Surrogate-model predictions for materials that may not exist (not simulated directly):

Within ML-DFT (r2SCAN), monoclinic ZrNb5Ru6 (P2/m, no. 10) is found to have an electrical resistivity at 300 K of 70 uOhm cm.
Within an ML model of a learned potential, amorphous Te35Si9S56 is found to have a density (d) of 3.5 g/cm3.
monolayer SnSe on Pt(110) was studied in ML-r2SCAN+rVV10, where its unrelaxed work of separation W_sep equals 3.3 J/m2.
Within ML-RPBE, the (0001) trigonal Bi5NiV10Mg7 surface (P3m1, no. 156) is found to have a RPBE adsorption energy of CO of -0.7 eV.
Within ML-hybrid DFT (HSE06), orthorhombic sodium beryllate (Fmmm, no. 69) is found to have a high-frequency dielectric constant of 2.4.
the In0.1875Al0.0625Ga0.75As/Al0.4375Ga0.5625As heterojunction on a (001) GaAs substrate was studied in ML-HSE06+SOC (remark: this method failed a lab check), where its conduction band offset (Al0.4375Ga0.5625As relative to In0.1875Al0.0625Ga0.75As) equals 0.5 eV.
Within ML-DFT (r2SCAN), tetragonal LaSr3Zn (I4mm, no. 107) is found to have a heat of formation of 0.0 eV atom⁻¹.
Within ML-r2SCAN+rVV10, the ML gallium selenide/rhenium(10-10) interface is found to have an unrelaxed work of separation W_sep of 2.0 J/m2.
A neutral germanium vacancy defect in tetragonal SrPtGe3 (I4mm, no. 107) (in the germanium-rich limit) was studied in ML-DFT (r2SCAN), where its ΔEf equals 1.1 eV.
Tutton salt Tl2Mn(SO4)2·6H2O was studied in ML-r2SCAN+U, where its me* equals 0.9 m_0.
Within ML-hybrid DFT (HSE06), the (1 1 0) tetragonal Ga2SiTe surface (I-42d, no. 122) (from the bulk band edges) is found to have an E_vac − E_VBM of 5.1 eV.
crystalline TaWN2 on amorphous ZrO2 with 7 O/nm² between them was studied in ML-DFT (r2SCAN) (remark: a learned potential made the glass), where its unrelaxed work of separation equals 4.3 J/m2.
Within ML-DFT (r2SCAN), the (2 1 0) orthorhombic TiGe surface (Pnma, no. 62) is found to have a r²SCAN adsorption energy of H of -0.1 eV.
amorphous Ga0.9La0.1O1.09N0.27 on monolayer WSe2 was studied in ML-r2SCAN with hybrid band edges (remark: a learned potential made the glass; this method failed a lab check), where its conduction band discontinuity (barrier for electrons) equals 0.0 eV.
tetragonal RbK2Cu2F7 (I4/mmm, no. 139) was studied in ML-DFT (r2SCAN), where its bulk modulus equals 56 GPa.
Within ML-r2SCAN+rVV10 with HSE06 band edges, hexagonal vanadium aluminum carbide (0001)/cubic strontium fluoride (111) (remark: this method failed a lab check) is found to have a barrier height ΦBn of 2.1 eV.
I41md NbP(001) on Fm-3m SrO(100) was studied in ML-r2SCAN+rVV10 (remark: this method failed a lab check), where its ideal work of separation (W_sep) equals 1.2 J/m2.
Vacancy-mediated indium self-diffusion in orthorhombic InSbS3 (Pnma, no. 62) (ion charge: 3, path: the easiest) was studied in ML-HSE06 on a learned potential's paths, where its migration energy ΔEm equals 1.2 eV.
Within ML-HSE06, on the structure from r2SCAN, tetragonal LiLaO2 (P4/mmm, no. 123) is found to have an ε∞ (HSE06) of 4.1.
Within ML-r2SCAN+U, AlFeCu7O10 (Pm) is found to have a me* of 4 m_0.
Within ML-r2SCAN and r2SCAN+rVV10, triclinic MgGaAlTeSe3 (P1, no. 1) is found to have a high-frequency dielectric constant of 5.9.
monoclinic Rb9Tl7CuCl17 (Pm, no. 6) was studied in ML-r2SCAN+rVV10, where its bulk modulus equals 18 GPa.
Within ML-r2SCAN+rVV10, a-Al0.66Si0.34O0.77N0.6 (remark: a learned potential made the glass) is found to have a Young's modulus of 184 GPa.
Within ML-r2SCAN+rVV10, Ta(110) on Al-ended AlB2(10−14) (aluminium diboride structure) (remark: this method failed a lab check) is found to have a separation work of 4.0 J/m2.
the (01-15) rhombohedral Pr2Zn17 surface (R-3m, no. 166) was studied in ML-DFT (r2SCAN), where its γ_surf equals 1.3 J/m2.
monoclinic Cs3Tl3FeO8 (C2/m, no. 12) was studied in ML-DFT (r2SCAN), where its me* equals 0.6 m_0.
monoclinic MgFe2Sn3Ir3Pd2Ru (Cm, no. 8) was studied in ML-DFT (r2SCAN), where its ωp equals 3.3 eV.
P-3m1 ThCu2P2(0001) on Cmcm NiB(010), fit 3 was studied in ML-r2SCAN+rVV10 (remark: this method failed a lab check), where its ideal work of separation (W_sep) equals 1.7 J/m2.
Within ML-r2SCAN+rVV10, pyrite-type palladium diarsenide (110)/wolframite-type indium niobate (010) (remark: this method failed a lab check) is found to have an ideal work of separation (W_sep) of 0.8 J/m2.
monoclinic Ba2SrY3Cu2 (C2/m, no. 12) was studied in ML-DFT (r2SCAN), where its estimated E_gap equals 0.0 eV.
trigonal Ca4LaNb8Pt3 (P-3m1, no. 164) was studied in ML-DFT (r2SCAN), where its heat of formation equals -0.3 eV atom⁻¹.
triclinic Li3Ag2CuSc2Tl4O12 (P-1, no. 2) was studied in ML-DFT (r2SCAN), where its estimated E_gap equals 0.3 eV.